These calculated values have been blurred a little, so none is exact

Within approximate HSE06, Ti on the Hf sublattice and Sc substituting for Hf side by side in monoclinic HfO2 (remark: the host may rearrange around Sc_Hf(+1)) is found to have a charge-conserving binding energy for Sc_Hf(+1) + Ti_Hf(+1) → Sc_Hf–Ti_Hf(+2) of 0.08 eV.